Machine-learning estimates for materials that may not exist.

[ML-r2SCAN with HSE06 band edges] Ba3Te2O9 (P63/mmc), Pt on O's site (remark: further charges may be stable): transition level below conduction band (0/-1) = 1.35 eV
[ML-r²SCAN] orthorhombic BaMg₅Al₂ (Immm): interband ε2 (3 eV) = 10.5
[ML-r²SCAN] tetragonal La₂PdFe₁₂ (P4/nbm): reflectance (550 nm) = 55.0 %
[ML-r2SCAN+rVV10] cubic YAgBi (F4̄3m): highest phonon frequency = 148 cm-1